Estimated by a model fitted to DFT

Formula  Symmetry  System  Method  Remark  Result
4H-SiC  -  complex of an extra Co atom between lattice sites and Al at a site normally held by C at nearest-neighbour separation  ML-predicted HSE06  shallow levels aren't counted  0/-1 thermodynamic level (from VBM) 3.11 eV
AlAs  F-43m  W interstitial carrying total charge 0, zinc-blende  ML-r2SCAN  -  long-range migration barrier 1.63 eV
rhombohedral LaAlO3  R-3c  N on O's site next to Ta on Al's site  estimated HSE06  -  binding energy (positive if they attract) (Fermi level at the conduction band's bottom) 0.28 eV
beta-Si3N4  P63/m  Zr_Si-C_i pair  ML-predicted HSE06  shallow levels aren't counted  thermodynamic 0/-1 level above the valence band 3.25 eV
wurtzite GaN  -  O_N substitutional defect directly beside a single Li interstitial  ML-predicted HSE06  -  neutral-state association energy -0.33 eV
hafnon (HfSiO4)  -  Fe_Hf-W_Si pair  ML-HSE06  -  neutral binding energy 3.83 eV
wurtzite AlN  -  Ta-on-Al substitution with interstitial Co as its nearest neighbour  ML-HSE06  -  binding energy for E_F pinned at mid-gap -0.93 eV
zinc-blende InP  F-43m  nearest-neighbour configuration of As at a site normally held by In and the Sn-on-In substitution  ML-estimated HSE06  -  association energy for As_In(+1) + Sn_In(+1) → As_In–Sn_In(+2) -0.23 eV
HfO2  Pca21  Fe(i) with charge +1, polar orthorhombic  ML-r2SCAN  -  migration barrier 2.07 eV
bulk 2H-WS2  -  Cd substituting for W next to a Mg atom occupying a W site  ML-predicted HSE06  shallow levels aren't counted  energy of the 0/-1 transition above the valence band top 0.44 eV
zinc-blende GaSb  F-43m  nearest-neighbour configuration of a vacancy on the Sb sublattice and Li on the Ga sublattice  estimated HSE06  -  neutral complex dissociation energy 1.57 eV
zinc-blende BAs  -  nearest-neighbour pair of an empty As lattice site and one Cl atom in an interstitial position  ML-HSE06  -  binding energy (positive if they attract) (between neutral defects) 3.67 eV
Hf0.5Zr0.5O2 in hafnia's polar orthorhombic form, with Hf and Zr in alternate (001) planes  -  Ge substituting for Zr as a nearest neighbour of one Re atom in place of a host Hf atom  ML-HSE06  shallow levels aren't counted  (+2/+1) level measured from the valence band maximum 2.76 eV
h-BN  -  La on B's site next to Si on B's site  ML-predicted HSE06  -  E_B (neutral) 0.8 eV
zinc-blende SiGe  F-43m  first-neighbour pair formed by B at a site normally held by Ge and one Li atom in an interstitial position, an ordered alloy  ML-predicted HSE06  -  binding energy when E_F lies at the conduction band's bottom 0.3 eV
silicon  -  Co interstitial paired with interstitial H  estimated HSE06  -  binding energy (positive if they attract) (Co_i(+1) + H_i(-1) → Co_i–H_i(0)) 1.27 eV
rock-salt MgO  -  interstitial Mn in the first coordination shell of La occupying one Mg site  surrogate HSE06  -  neutral complex dissociation energy 1.17 eV
quartz-type GeO2  -  nearest-neighbor pair of interstitial Cu and the Ge vacancy  ML-predicted HSE06  shallow levels aren't counted  transition level above valence band (+1/0) 2.37 eV
InGaZnO4  P2/m  one Li atom in place of a host Zn atom and the Ti_Ga substitutional defect side by side, an ordered alloy  estimated HSE06  -  binding energy of the pair in charge state +1 0.1 eV
germanium  -  B_Ge-Pt_Ge complex  surrogate HSE06  -  neutral-state association energy 0.27 eV
alpha-quartz SiO2  -  Al_Si-Fe_i pair  ML-estimated HSE06  -  complex binding energy, Al_Si(-1) + Fe_i(+2) → Al_Si–Fe_i(+1) 2.94 eV
zinc-blende GaP  -  substitutional tellurium on the phosphorus sublattice paired with substitutional titanium on the gallium sublattice  ML-estimated HSE06  -  binding energy of the complex formed via Te_P(+1) + Ti_Ga(0) → Te_P–Ti_Ga(+1) 0.28 eV
monoclinic ZrO2  -  Si on Zr's site next to interstitial K  surrogate HSE06  -  Fermi-level-dependent binding energy at the conduction band's bottom 0.38 eV
β-Ga2O3  -  Li_i-O_i pair  ML-predicted HSE06  shallow levels aren't counted  +1/-1 thermodynamic level below the CBM 1.57 eV
θ-Al2O3  -  Cl_i defect immediately neighbouring C substituting for O  surrogate HSE06  -  binding energy for all-neutral constituents 1.73 eV
Cu2O  Pn-3m  Al at a Cu site next to La on the Cu site  ML-HSE06  -  fixed-charge binding energy for Al_Cu(+1) + La_Cu(+1) → Al_Cu–La_Cu(+2) 0.17 eV
zinc-blende ZnSe  -  complex of one Al atom in place of a host Zn atom and a single Se vacancy at nearest-neighbour separation  surrogate HSE06  -  binding energy for Al_Zn(+1) + v_Se(+2) → Al_Zn–v_Se(+3) -0.83 eV
YOF  R-3m  interstitial Sn, q = +4, rhombohedral  estimated r2SCAN  -  energy barrier for diffusion (excluding formation) 2.66 eV
zinc-blende ZnS  -  one C atom in place of a host S atom and a single O atom replacing S side by side  ML-predicted HSE06  shallow levels aren't counted  +2/0 thermodynamic level (from VBM) 0.45 eV
zinc-blende GaAs  -  nearest-neighbor pair of a F_i interstitial and Sc substituting for Ga  ML-estimated HSE06  -  complex binding energy with E_F at the valence band's top 0.35 eV
bixbyite In2O3  Ia-3  complex of phosphorus on the oxygen site and yttrium at an indium site  ML-estimated HSE06  -  energy gain upon P_O(+1) + Y_In(0) → P_O–Y_In(+1) -0.05 eV
rock-salt TiN  -  Be(Ti) diffusing via V(Ti)  estimated r2SCAN  -  rate-limiting migration barrier 2.97 eV